Task: estimate the ML-r2SCAN result for Ag2BeSnS4 (I-42m).
Answer: magnitude of dh 0.00 pC/N

Q: What does ML-r2SCAN+rVV10 shifted to the HSE06 gap give for Cs2KYbBr6 (Fm-3m)?
A: The linear absorption coefficient (direct transitions, 589 nm) is 0.0 per μm.

Task: estimate the ML-r2SCAN result for SrHfTeO6 (P-31c) (absolute temperature 300 K).
Answer: heat-capacity-weighted anharmonic phonon linewidth as a percentage of frequency 1.42

Q: What does ML-r2SCAN+U shifted to the HSE06 gap give for Ir2Si2O7 (C2/m)?
A: The birefringence value (Δn) at λ = 589 nm is 0.170.

Task: estimate the ML-r2SCAN result for Ba6NiBi2 (P-62m).
Answer: longitudinal sound velocity 2.46 km/s

Q: What does ML-r2SCAN+rVV10 give for Hf5In7Ge7Se36 (C2/m)?
A: The magnetic moment is 0.000 Bohr magnetons per atom.

Q: What does ML-r2SCAN give for DyPtPb (P-62m)?
A: The phonon band center is 90 cm^-1.

Task: estimate the ML-HSE06 result for YLuO3 (Ibca).
Answer: estimated E_gap with SO coupling 5.36 eV